Machine-learning estimates for materials that may not exist.

ML-DFT-r2SCAN predicts that BaPu9Mg3Np3Ir6 (P-4m2, no. 115) has an unscreened plasma frequency of 1.24 eV. ML-DFT-r2SCAN predicts that manganese indium titanium sulfide (MnInTiS3) (Cmcm, no. 63) has an unscreened plasma frequency of 1.96 eV. ML-DFT-r2SCAN gives indium silver fluoride (InAg2F3) (P-4m2, no. 115) an unscreened plasma frequency of 2.34 eV. ML-DFT-r2SCAN gives intermetallic Y3ZrTi (Amm2, no. 38) an unscreened plasma frequency of 1.95 eV. ML-DFT-r2SCAN gives lanthanum nickel silicide (LaNi6Si6) (P6/mmm, no. 191) an unscreened plasma frequency of 3.50 eV. ML-DFT-r2SCAN predicts that ScCu4As2 (P42/mnm) has an unscreened plasma frequency of 3.71 eV. ML-DFT-r2SCAN gives Ba2Ru2OSe2F2 (I4/mmm) an unscreened plasma frequency of 1.64 eV. ML-DFT-r2SCAN gives intermetallic ScIr2Zn5 (Immm, no. 71) an unscreened plasma frequency of 4.72 eV. ML-DFT-r2SCAN predicts that Y7Zr3Ag7Bi7O8 (Pmma, no. 51) has an unscreened plasma frequency of 2.53 eV. ML-DFT-r2SCAN predicts that lanthanum cobalt silicide (LaCoSi2) (Pmmm, no. 47) has an unscreened plasma frequency of 3.03 eV. ML-DFT-r2SCAN predicts that intermetallic Bi6FeSn2 (P-62m, no. 189) has an unscreened plasma frequency of 3.29 eV. ML-DFT-r2SCAN gives intermetallic ZrAl8Cu4Ni (P3m1, no. 156) an unscreened plasma frequency of 4.02 eV.